{"formula": "Ba3Sr12MgTi16O48", "sg": "R-3", "case": "300 K", "xc": "ML-r²SCAN", "κ_ph ∥ c [W/m-K]": 2.52}